Si (100) covered by TiZn2 was studied in ML-r2SCAN with HSE06 band edges (remark: this method failed a lab check), where its Schottky barrier Φn equals 0.32 eV.
Within ML-r2SCAN with HSE06 band edges, Lu3Si5 on AlGaN2(0001) (remark: this method failed a lab check) is found to have a Schottky barrier Φn of 1.57 eV.
Si (111) covered by PtZn, with P segregated at the interface was studied in ML-r2SCAN with HSE06 band edges (remark: this method failed a lab check), where its Schottky barrier Φn equals 0.49 eV.
Within ML-r2SCAN with HSE06 band edges, HfRh on β-Ga2O3(-201) (remark: this method failed a lab check) is found to have a Schottky barrier Φn of -0.19 eV.
Within ML-r2SCAN with HSE06 band edges, AlGaN2 (000-1) covered by IrSi (remark: this method failed a lab check) is found to have a Schottky barrier Φn of 1.57 eV.
AlGaAs2 (001) covered by MgLa was studied in ML-r2SCAN with HSE06 band edges (remark: this method failed a lab check), where its Schottky barrier Φn equals 0.51 eV.
Within ML-r2SCAN with HSE06 band edges, β-Ga2O3 (010) covered by ScPd (remark: this method failed a lab check) is found to have a Schottky barrier Φn of 0.07 eV.
Ge (100) covered by NiZn was studied in ML-r2SCAN with HSE06 band edges (remark: this method failed a lab check), where its Schottky barrier Φn equals 0.53 eV.
Within ML-r2SCAN with HSE06 band edges, ZnO (000-1) covered by Re3B (remark: this method failed a lab check) is found to have a Schottky barrier Φn of -0.02 eV.
AlP (110) covered by TaPd3 was studied in ML-r2SCAN with HSE06 band edges (remark: this method failed a lab check), where its Schottky barrier Φn equals 0.77 eV.
AlGaAs2 (001) covered by LaRh3 was studied in ML-r2SCAN with HSE06 band edges (remark: this method failed a lab check), where its Schottky barrier Φn equals 0.78 eV.
Ga2AsSb (001) covered by PtBi was studied in ML-r2SCAN with HSE06 band edges (remark: this method failed a lab check), where its Schottky barrier Φn equals 0.22 eV.
V2B3 on AlSb(110) was studied in ML-r2SCAN with HSE06 band edges (remark: this method failed a lab check), where its Schottky barrier Φn equals 0.82 eV.
TaPd2 on 6H-SiC(000-1) was studied in ML-r2SCAN with HSE06 band edges (remark: this method failed a lab check), where its Schottky barrier Φn equals 1.06 eV.
Within ML-r2SCAN with HSE06 band edges, AlGaN2 (000-1) covered by TaN (remark: this method failed a lab check) is found to have a Schottky barrier Φn of 1.88 eV.
Within ML-r2SCAN with HSE06 band edges, Sc3CoC4 on InAlP2(110) (remark: this method failed a lab check) is found to have a Schottky barrier Φn of 0.87 eV.
Within ML-r2SCAN with HSE06 band edges, 3C-SiC (110) covered by Mg2Cu (remark: this method failed a lab check) is found to have a Schottky barrier Φn of 0.73 eV.
Within ML-r2SCAN with HSE06 band edges, InGaAs2 (110) covered by Nb3Au2 (remark: this method failed a lab check) is found to have a Schottky barrier Φn of -0.06 eV.
Within ML-r2SCAN with HSE06 band edges, Zr3Ga2 on AlGaAs2(001) (remark: this method failed a lab check) is found to have a Schottky barrier Φn of 0.77 eV.
4H-SiC (000-1) covered by NbCr2 was studied in ML-r2SCAN with HSE06 band edges (remark: this method failed a lab check), where its Schottky barrier Φn equals 1.47 eV.
InAlAs2 (001) covered by PdCu was studied in ML-r2SCAN with HSE06 band edges (remark: this method failed a lab check), where its Schottky barrier Φn equals 0.61 eV.
Within ML-r2SCAN with HSE06 band edges, Ge (110) covered by Nb3Sn (remark: this method failed a lab check) is found to have a Schottky barrier Φn of 0.52 eV.
Within ML-r2SCAN with HSE06 band edges, TaRu on GaN(10-10) (remark: this method failed a lab check) is found to have a Schottky barrier Φn of 0.70 eV.
SiGe (100) covered by Ni3Si was studied in ML-r2SCAN with HSE06 band edges (remark: this method failed a lab check), where its Schottky barrier Φn equals 0.70 eV.
Within ML-r2SCAN with HSE06 band edges, AlSb (001) covered by HfNi2Si2 (remark: this method failed a lab check) is found to have a Schottky barrier Φn of 1.07 eV.
Within ML-r2SCAN with HSE06 band edges, AlAs (110) covered by Zr3Ir (remark: this method failed a lab check) is found to have a Schottky barrier Φn of 0.59 eV.
CaMg2 on 6H-SiC(000-1) was studied in ML-r2SCAN with HSE06 band edges (remark: this method failed a lab check), where its Schottky barrier Φn equals 1.86 eV.
3C-SiC (100) covered by BePd was studied in ML-r2SCAN with HSE06 band edges (remark: this method failed a lab check), where its Schottky barrier Φn equals 0.62 eV.
Within ML-r2SCAN with HSE06 band edges, α-Ga2O3 (0001) covered by ScAs (remark: this method failed a lab check) is found to have a Schottky barrier Φn of 0.41 eV.
Within ML-r2SCAN with HSE06 band edges, Co2Si on 6H-SiC(000-1) (remark: this method failed a lab check) is found to have a Schottky barrier Φn of 1.18 eV.
Within ML-r2SCAN with HSE06 band edges, AlGaN2 (000-1) covered by Pd2Si (remark: this method failed a lab check) is found to have a Schottky barrier Φn of 2.76 eV.
Ge (110) covered by YB2 was studied in ML-r2SCAN with HSE06 band edges (remark: this method failed a lab check), where its Schottky barrier Φn equals 0.54 eV.